Surrogate-model predictions

formula & functional & work of separation W_sep [J/m^2] \\
\hline
film of rhombohedral Ga2O3(01-12) on Sr4P2O(101) & ML-estimated r²SCAN+rVV10 & 1.71 \\
film of CrO2(101) on AlB2(0001) & ML-estimated r²SCAN+rVV10 & 3.46 \\
film of InP(111)A on ZnSe(111)A & ML-estimated r²SCAN+rVV10 & 0.84 \\
film of YTaO4(010) on La3TaO7(110) & ML-estimated r²SCAN+rVV10 & 1.35 \\